Rough figures, taken from calculations and perturbed at random

Calculations on the nearest-neighbour configuration of a single Al atom replacing Hf and the Ta-on-Hf substitution in polar orthorhombic HfO2 (Pca21) with approximate HSE06 yield a binding energy (positive if they attract) (Al_Hf(-1) + Ta_Hf(-1) → Al_Hf–Ta_Hf(-2)) of -0.24 eV.
With approximate HSE06, we obtain for a vacant Si site in α-quartz SiO2 (remark: the host may rearrange around v_Si(-2); v_Si(-3) may not be converged) a -2/-3 thermodynamic level (from VBM) of 5.57 eV.
With approximate HSE06, we obtain for a nearest-neighbor pair of a B vacancy and Mg at a B site in cubic BN (remark: Mg_B–v_B(0) can rearrange into a lower defect; Mg_B–v_B can rearrange into a lower defect) a fixed-charge binding energy for Mg_B(0) + v_B(0) → Mg_B–v_B(0) of 0.95 eV.
With approximate HSE06, we obtain for the nearest-neighbour pair of the Sc-on-Si substitution and B on the Si sublattice in 4H-SiC (P63mc) an energy of the 0/-1 transition above the valence band top of 0.66 eV.
Calculations on a Si_Al substitution beside substitutional Si on the Al sublattice in theta-Al2O3 (C2/m) with approximate HSE06 yield a binding energy (positive if they attract) (Fermi level at the conduction band's bottom) of 1.27 eV.
With approximate HSE06, we obtain for N in interstitial configuration with charge -1 in bulk 2H-WS2 a migration barrier (within the (0 0 1) plane) of 3.13 eV.
With approximate r2SCAN, we obtain for the +2 state of interstitial Ni atoms in GaN (wurtzite, unpaired electrons: 2) a migration barrier (within the (0 0 1) plane) of 1.26 eV.
With approximate r2SCAN, we obtain for Li on interstitial sites [+1] in tetragonal ZrO2 (remark: The r2SCAN search in the smaller supercell gave a path whose top lies 1.9 eV above this path's highest saddle in that same cell; r2SCAN's barrier changed by +1.64 eV from the smaller supercell to the larger, so it may not be converged in the cell's size; With this defect the whole of the smaller supercell can distort from the tetragonal structure, and fall in r2SCAN by 0.6 eV) a migration enthalpy (in all three dimensions) of 1.72 eV.
Calculations on the Al_Ga-H_i pair in InGaZnO4 (P2/m) (an ordered alloy) with approximate HSE06 yield a binding energy in the neutral charge state of 0.49 eV.
With approximate HSE06, we obtain for the nearest-neighbour pair of the Ge-on-Si substitution and Au on the Si sublattice in diamond cubic Si (remark: at or just beyond a band edge in HSE06) a E(-1/-2) − E_VBM of 1.34 eV.
Calculations on a Cd atom occupying an In site next to a vacant In site in cubic InP (F-43m) with approximate HSE06 (remark: Cd_In–v_In(0) can rearrange into a lower defect; the host may rearrange around Cd_In–v_In(0); Cd_In–v_In can rearrange into a lower defect; v_In(0) can rearrange into a lower defect; the host may rearrange around v_In(0); v_In can rearrange into a lower defect) yield a neutral-state association energy of 1.88 eV.
With approximate HSE06, we obtain for a complex of a single Ge atom replacing Y and Zr at a site normally held by Y at nearest-neighbour separation in bixbyite Y2O3 a 0/-1 thermodynamic level below the CBM of 1.23 eV.
Calculations on the O vacancy next to a vacancy on the Sn site in rutile SnO2 with approximate HSE06 (remark: v_O–v_Sn can rearrange into a lower defect; v_Sn can rearrange into a lower defect) yield a complex binding energy for total charge -2 of 5.04 eV.
With approximate HSE06, we obtain for the 1NN complex of Y occupying one Al site with N at an interstitial site in wurtzite AlN a +2/+1 charge-state transition energy above the VBM of 0.87 eV.
With approximate r2SCAN, we obtain for Hf(i), q = +2 in LaAlO3 (rhombohedral, unpaired electrons: 2) (remark: In HSE06 the form with 0 unpaired electrons is 0.05 eV lower, and its own barrier is 2.66 eV) a migration energy (in all three dimensions) of 2.68 eV.
Calculations on B on Be's site next to a vacancy of Be in wurtzite BeO with approximate HSE06 yield an energy gain upon B_Be(+1) + v_Be(-2) → B_Be–v_Be(-1) of 1.79 eV.